| Formula | Functional | Remark | Material density [g cm⁻³] |
|---|---|---|---|
| amorphous Si$_{0.54}$La$_{0.46}$O$_{1.77}$ | ML-r²SCAN+rVV10 | a learned potential made the glass | 4.48 |
| amorphous Ge$_{11}$Sb$_{62}$Se$_{23}$Si$_4$ | ML-r²SCAN+rVV10 | a learned potential made the glass | 5.59 |
| amorphous Ti$_{0.51}$Sc$_{0.49}$O$_{1.755}$ | ML-r²SCAN+rVV10 | a learned potential made the glass | 3.91 |
| amorphous Ta$_{0.45}$Nb$_{0.31}$Ti$_{0.14}$Si$_{0.1}$O$_{2.38}$ | ML-r²SCAN+rVV10 | a learned potential made the glass | 5.51 |